Machine-learning estimates, not calculations

{"formula": "Al3Sc(111) on top of Nb-terminated NbB2(0001)", "xc": "estimated r2SCAN+rVV10", "remark": "this method has passed no lab check, and failed one on pairs that react", "ideal work of separation (W_sep) [J m⁻²]": 4.02}
{"formula": "Fm-3m Na2Se(110) on Fm-3m K2PtCl6(100)", "xc": "estimated r2SCAN+rVV10", "separation work [J m⁻²]": 0.41}
{"formula": "Pm-3m LaZn(111) on Fm-3m TaC(100)", "xc": "estimated r2SCAN+rVV10", "separation work [J m⁻²]": 2.09}
{"formula": "tetragonal PbBrF(001)/orthorhombic BiInO3(110) stack", "xc": "estimated r2SCAN+rVV10", "separation work [J m⁻²]": 0.3}
{"formula": "cubic Cu(100)/orthorhombic YGe(111) stack", "xc": "estimated r2SCAN+rVV10", "separation work [J m⁻²]": 2.33}
{"formula": "Pm-3n Mo3Si(110) on P63/mmc BaAgSb(10-10)", "xc": "estimated r2SCAN+rVV10", "remark": "this method failed a lab check: work of separation", "separation work [J m⁻²]": 1.83}
{"formula": "cubic Cr(100)/tetragonal Ni3P(100) stack", "xc": "estimated r2SCAN+rVV10", "separation work [J m⁻²]": 3.86}
{"formula": "tetragonal BaSrTi2O6(100) [perovskite (110)]/cubic ZnSe(110) stack", "xc": "estimated r2SCAN+rVV10", "separation work [J m⁻²]": 0.7}
{"formula": "cubic Ag(100)/rhombohedral CuInO2(01-12) stack", "xc": "estimated r2SCAN+rVV10", "remark": "this method failed a lab check: work of separation", "separation work [J m⁻²]": 1.18}
{"formula": "cubic TiW(100) [bcc (100)]/tetragonal RuO2(101) stack", "xc": "estimated r2SCAN+rVV10", "separation work [J m⁻²]": 5.12}
{"formula": "cubic Pb(100)/hexagonal TiB2(10-12) stack", "xc": "estimated r2SCAN+rVV10", "separation work [J m⁻²]": 2.04}
{"formula": "tetragonal PrOCl(001)/cubic CdS(100) stack", "xc": "estimated r2SCAN+rVV10", "separation work [J m⁻²]": 0.58}
{"formula": "tetragonal Pt2Si(101)/hexagonal HfB2(10-11) stack", "xc": "estimated r2SCAN+rVV10", "separation work [J m⁻²]": 3.08}
{"formula": "P63/mmc BaAgSb(0001) on P42/ncm AuI(001)", "xc": "estimated r2SCAN+rVV10", "separation work [J m⁻²]": 0.54}
{"formula": "monoclinic TiS3(001)/cubic MgTe2(100) stack", "xc": "estimated r2SCAN+rVV10", "separation work [J m⁻²]": 0.24}
{"formula": "hexagonal YSi2(10-11)/cubic HfC(100) stack", "xc": "estimated r2SCAN+rVV10", "separation work [J m⁻²]": 1.73}
{"formula": "cubic LaMg(100)/hexagonal NbN(10-12) stack", "xc": "estimated r2SCAN+rVV10", "separation work [J m⁻²]": 3.22}
{"formula": "monoclinic TaSe3(001)/tetragonal CaCrO4(101) stack", "xc": "estimated r2SCAN+rVV10", "remark": "this method failed a lab check: work of separation", "separation work [J m⁻²]": 0.33}
{"formula": "cubic Cu(100)/cubic LiH(100) stack", "xc": "estimated r2SCAN+rVV10", "remark": "this method failed a lab check: work of separation", "separation work [J m⁻²]": 0.91}
{"formula": "Rh(001) on top of B-terminated AlB2(0001)", "xc": "estimated r2SCAN+rVV10", "remark": "this method has passed no lab check, and failed one on pairs that react", "ideal work of separation (W_sep) [J m⁻²]": 4.61}
{"formula": "hexagonal Al5C3N(0001)/cubic ZnGa2O4(111) stack", "xc": "estimated r2SCAN+rVV10", "separation work [J m⁻²]": 2}
{"formula": "cubic Rh(111)/monoclinic GdTaO4(010) stack", "xc": "estimated r2SCAN+rVV10", "remark": "this method failed a lab check: work of separation", "separation work [J m⁻²]": 1.11}
{"formula": "TiAl(101) on top of Mo2B(101)", "xc": "estimated r2SCAN+rVV10", "remark": "this method has passed no lab check, and failed one on pairs that react", "ideal work of separation (W_sep) [J m⁻²]": 4.1}
{"formula": "cubic Nb(110)/orthorhombic FeP2(101) stack", "xc": "estimated r2SCAN+rVV10", "remark": "this method failed a lab check: work of separation", "separation work [J m⁻²]": 4.94}
{"formula": "Y(0001) on NbC(001) (rock salt structure)", "xc": "estimated r2SCAN+rVV10", "remark": "this method has passed no lab check, and failed one on pairs that react", "ideal work of separation (W_sep) [J m⁻²]": 2.86}
{"formula": "Pca21 ZrO2(100) on Fm-3m Ar(110)", "xc": "estimated r2SCAN+rVV10", "separation work [J m⁻²]": 0.2}
{"formula": "orthorhombic Nb2B3(010)/SiC(110) (F-43m) stack", "xc": "estimated r2SCAN+rVV10", "remark": "this method failed a lab check: work of separation", "separation work [J m⁻²]": 4.24}
{"formula": "trigonal Co2AlSi2(11-20)/cubic Cu3NbSe4(110) stack", "xc": "estimated r2SCAN+rVV10", "remark": "this method failed a lab check: work of separation", "separation work [J m⁻²]": 1.04}
{"formula": "I4/mmm Y2BiO2(001) on P31c Si3N4(10-10)", "xc": "estimated r2SCAN+rVV10", "remark": "this method failed a lab check: work of separation", "separation work [J m⁻²]": 3.02}
{"formula": "cubic Mo3Ge(100)/orthorhombic Ta5B6(010) stack", "xc": "estimated r2SCAN+rVV10", "separation work [J m⁻²]": 4.25}
{"formula": "Pt(111) on top of ZnTiO3(10−14)", "xc": "estimated r2SCAN+rVV10", "remark": "this method failed a lab check: a work of adhesion's change between two substrates", "ideal work of separation (W_sep) [J m⁻²]": 1.19}
{"formula": "tetragonal CdZnTe2(001) [zincblende (100)]/rhombohedral GeTe(11-20) stack", "xc": "estimated r2SCAN+rVV10", "separation work [J m⁻²]": 0.39}